Rough figures, taken from calculations and perturbed at random.

The barrier to migration in the [0 0 1] direction obtained with approximate r2SCAN for Ga migration by the interstitial mechanism in SnO2 (P42/mnm, rutile, charge +3) is 0.2 eV.
For B_i diffusion in carbon (Fd-3m, No. 227, diamond-cubic, charge state +1), the approximate HSE06 E_mig for 3D diffusion is 0.43 eV.
The short answer is that the approximate HSE06 E_mig for 3D diffusion for Mo_i diffusion in titania (I41/amd, No. 141, anatase, charge state +6) is 2.65 eV.
Entry for Zr_i diffusion in LAO (R-3c, No. 167, rhombohedral, charge state +4) (remark: In r2SCAN a form with the displaced host atom further from the guest, or the host further rearranged, lies up to 0.5 eV below the lowest compact form): approximate HSE06 E_mig for 3D diffusion = 3.55 eV.
